Estimated by a model fitted to DFT

formula  method  remark  ideal work of separation [J m-2]
orthorhombic TlAgTe(101)/orthorhombic Li2PdO2(001) junction  estimated r2SCAN+rVV10  -  0.39
P63/mcm Hf5Si3(0001) on Fm-3m PtIn2(111)  estimated r2SCAN+rVV10  -  3.45
orthorhombic CoB(110)/cubic NiAl(110) junction  estimated r2SCAN+rVV10  -  4.21
trigonal TiTe2(0001)/fergusonite GdNbO4(110) junction  estimated r2SCAN+rVV10  this method failed a lab check: work of separation  0.36
Pnma Ni2Ge(001) on Fm-3m CoSi2(111)  estimated r2SCAN+rVV10  -  3.69
cubic Co2MnSi(111)/monoclinic PbTi3O7(101) junction  estimated r2SCAN+rVV10  this method failed a lab check: work of separation  1.7
tetragonal CuAlS2(110)/cubic CsH(100) junction  estimated r2SCAN+rVV10  -  0.59
cubic V3Ge(110)/trirutile Bi2MgO6(110) junction  estimated r2SCAN+rVV10  this method failed a lab check: work of separation  7.19
monoclinic Y2Si2O7(110)/orthorhombic K2PtS2(011) junction  estimated r2SCAN+rVV10  -  0.97
Fm-3m Co2FeAl(111) on Fm-3m Co2FeGa(111)  estimated r2SCAN+rVV10  -  6.37
tetragonal NbAs(001)/kagome CoSn(20-21) junction  estimated r2SCAN+rVV10  -  3.36
hexagonal Zr(10-11)/chalcopyrite ZnSnSb2(110) junction  estimated r2SCAN+rVV10  this method failed a lab check: work of separation  2.37